Surrogate-model predictions

[ML-HSE06] alpha-GaN, Ta on Ga's site next to interstitial Ga: binding energy (positive if they attract) (between neutral defects) = 1.55 eV
[estimated HSE06] crystalline InGaZnO4, with Ga and Zn ordered in rows, nearest-neighbor pair of substitutional Re on the Zn sublattice and Mn in place of one In atom: binding energy (positive if they attract) (Mn_In(0) + Re_Zn(+3) → Mn_In–Re_Zn(+3)) = 0.14 eV
[estimated HSE06] beta-Ga2O3, Sn-on-Ga substitution adjacent to the Na interstitial: binding energy (Fermi level at the conduction band's bottom) = -0.27 eV
[ML-predicted HSE06] monoclinic HfO2, 1NN complex of the O interstitial with an extra Fe atom between lattice sites: charge-conserving binding energy for Fe_i(+1) + O_i(0) → Fe_i–O_i(+1) = 1.38 eV
[surrogate HSE06] alpha-Al2O3, La at a site normally held by Al with an extra Ni atom between lattice sites as its nearest neighbour: complex binding energy for total charge +1 = 0.3 eV
[ML-estimated HSE06] rhombohedral LaAlO3 in R-3c, Be_Al-C_i pair: defect-pair binding energy for Be_Al(-1) + C_i(0) → Be_Al–C_i(-1) = 0.84 eV
[ML-estimated HSE06] silicon, Pd on the Si site paired with substitutional S on the Si sublattice: charge-conserving binding energy for Pd_Si(-1) + S_Si(+1) → Pd_Si–S_Si(0) = 1.72 eV
[ML-HSE06] α-quartz SiO2 in P3221, C on O's site next to Lu on Si's site: binding energy of the neutral pair = 2.65 eV